## Rh-Al compound RhAl2 (Pnma)
ML-r²SCAN results
states at the Fermi level: 0.230 per eV per atom

## CsSrBO3 (P213)
ML-r²SCAN results
largest harvesting figure: 0.01 GPa

## Sr2PtZn3Ge4 (strontium platinum zinc germanide) (P-4m2)
ML-r²SCAN results
daylight through a 10 nm film: 31.7 %

## La-Y-Ni-Nb compound LaYNiNb (Amm2)
ML-r²SCAN results
Debye temperature: 221 K